Machine-learning estimates, not calculations

surrogate r²SCAN+rVV10 run on tetragonal ditungsten boride (001)/orthorhombic calcium titanate (010) stack (remark: this method failed a lab check: work of separation) finished: separation work = 3.81 J m⁻²
surrogate r²SCAN+rVV10 run on orthorhombic Ag₃Sn(001)/orthorhombic chrome carbide (101) stack finished: separation work = 2.55 J m⁻²
surrogate r²SCAN+rVV10 run on orthorhombic chrome carbide (001)/tetragonal CZTSe(100) stack (remark: this method failed a lab check: work of separation) finished: separation work = 2.38 J m⁻²
surrogate r²SCAN+rVV10 run on bcc tantalum(110)/orthorhombic Cs₂Se₃(110) stack (remark: this method failed a lab check: work of separation) finished: separation work = 1.31 J m⁻²
surrogate r²SCAN+rVV10 run on R-3 NaBiO3(0001) on R-3c RhF3(01-12) finished: separation work = 0.54 J m⁻²
surrogate r²SCAN+rVV10 run on cubic hafnium carbide (100)/hexagonal Nb₃Se₄(101̄0) stack finished: separation work = 1.56 J m⁻²
surrogate r²SCAN+rVV10 run on rhombohedral molybdenum diboride (101̄4)/rhombohedral LiRhO₂(0001) stack (remark: this method failed a lab check: work of separation) finished: separation work = 0.84 J m⁻²
surrogate r²SCAN+rVV10 run on cubic YZn(110)/antiperovskite Ti₃InN(100) stack finished: separation work = 2.44 J m⁻²
surrogate r²SCAN+rVV10 run on Fm-3m Pd(100) on P63/mcm Zr5Si3(10-10) finished: separation work = 5.21 J m⁻²
surrogate r²SCAN+rVV10 run on P63/mmc Ti(0001) on R-3m As(0001) finished: separation work = 2.36 J m⁻²
surrogate r²SCAN+rVV10 run on orthorhombic FeAl₃Si₂(001)/orthorhombic lead zirconate (001) stack (remark: this method failed a lab check: work of separation) finished: separation work = 2.16 J m⁻²
surrogate r²SCAN+rVV10 run on WC-type molybdenum phosphide (101̄0)/B2 TiTc(110) stack finished: separation work = 4.58 J m⁻²
surrogate r²SCAN+rVV10 run on cubic SrPd₂(100)/hexagonal niobium diselenide (0001) stack finished: separation work = 1.59 J m⁻²
surrogate r²SCAN+rVV10 run on orthorhombic barium zinc fluoride (010)/rock-salt lithium hydride (100) stack finished: separation work = 0.56 J m⁻²
surrogate r²SCAN+rVV10 run on tetragonal niobium arsenide (103)/orthorhombic InGaN₂(010) [wurtzite (10-10)] stack (remark: this method failed a lab check: work of separation) finished: separation work = 1.87 J m⁻²
surrogate r²SCAN+rVV10 run on Cr(110) on BeO(11−20) (wurtzite structure) (remark: this method failed a lab check: a work of adhesion's change between two substrates) finished: ideal work of separation (W_sep) = 1.2 J m⁻²
surrogate r²SCAN+rVV10 run on hexagonal ruthenium(101̄0)/tetragonal lithium cyanamide (101) stack (remark: this method failed a lab check: work of separation) finished: separation work = 0.95 J m⁻²
surrogate r²SCAN+rVV10 run on bcc niobium(110)/AuCu3-type TmIn₃(111) stack finished: separation work = 2.92 J m⁻²
surrogate r²SCAN+rVV10 run on C15 YNi₂(100)/PbFCl-type barium hydride bromide (001) stack (remark: this method failed a lab check: work of separation) finished: separation work = 0.55 J m⁻²
surrogate r²SCAN+rVV10 run on tetragonal barium peroxide (001)/rhombohedral yttrium oxyfluoride (0001) stack finished: separation work = 0.39 J m⁻²
surrogate r²SCAN+rVV10 run on I4/mcm Co2B(211) on I222 Ag2BaSnSe4(001) (remark: this method failed a lab check: work of separation) finished: separation work = 1.63 J m⁻²
surrogate r²SCAN+rVV10 run on Pm-3m ScPt3(100) on P42/mnm MgF2(100) (remark: this method failed a lab check: work of separation) finished: separation work = 0.99 J m⁻²
surrogate r²SCAN+rVV10 run on α2-Ti₃Al(0001)/hexagonal SrAg₅(0001) stack finished: separation work = 2.84 J m⁻²
surrogate r²SCAN+rVV10 run on hexagonal Hf₅Si₃(0001)/monoclinic Ni₃Sn₄(201̄) stack finished: separation work = 3.42 J m⁻²